Machine-learning estimates, not calculations

Task: estimate the surrogate r2SCAN+rVV10 result for orthorhombic PbZrO3(001) with a cubic CoO(100) overlayer.
Answer: ideal work of separation (W_sep) 2.15 J m-2

Q: What does surrogate r2SCAN+rVV10 give for tetragonal SrHCl(001) with a cubic Fe3Si(110) overlayer (remark: this method failed a lab check: work of separation)?
A: The ideal work of separation (W_sep) is 0.43 J m-2.

Task: estimate the surrogate r2SCAN+rVV10 result for rhombohedral TlSbTe2(11-20) with a hexagonal ZrTe(10-11) overlayer (remark: this method failed a lab check: work of separation).
Answer: ideal work of separation (W_sep) 1.58 J m-2

Task: estimate the surrogate r2SCAN+rVV10 result for Pm-3n Cr3Si(100) on I4/mmm In(110).
Answer: ideal work of separation (W_sep) 2.51 J m-2

Task: estimate the surrogate r2SCAN+rVV10 result for tetragonal Cu2CdSnS4(001) with a tetragonal BaSrTi2O6(110) [perovskite (100)] overlayer.
Answer: ideal work of separation (W_sep) 0.88 J m-2

Task: estimate the surrogate r2SCAN+rVV10 result for a Fe(110) coating on NiGe(111) (MnP type) (remark: this method has passed no lab check, and failed one on pairs that react).
Answer: separation work 3.42 J m-2

Q: What does surrogate r2SCAN+rVV10 give for rhombohedral RbLaO2(10-14) with a trigonal SrMg2Sb2(0001) overlayer?
A: The ideal work of separation (W_sep) is 0.87 J m-2.

Task: estimate the surrogate r2SCAN+rVV10 result for cubic LaPb3(110) with a rhombohedral PtCoO2(01-12) overlayer.
Answer: ideal work of separation (W_sep) 2.01 J m-2

Q: What does surrogate r2SCAN+rVV10 give for cubic Cu(111) with a cubic LuRh2(100) overlayer?
A: The ideal work of separation (W_sep) is 3.31 J m-2.

Task: estimate the surrogate r2SCAN+rVV10 result for P42/mnm V8N(100) on Fm-3m CaSe(100) (remark: this method failed a lab check: work of separation).
Answer: ideal work of separation (W_sep) 1.53 J m-2

Task: estimate the surrogate r2SCAN+rVV10 result for orthorhombic Ca2SiO4(110) with a tetragonal HfH2(112) overlayer (remark: this method failed a lab check: work of separation).
Answer: ideal work of separation (W_sep) 0.91 J m-2

Q: What does surrogate r2SCAN+rVV10 give for P63/mmc Tm(10-11) on P63mc InN(0001)A (remark: this method failed a lab check: work of separation)?
A: The ideal work of separation (W_sep) is 3.88 J m-2.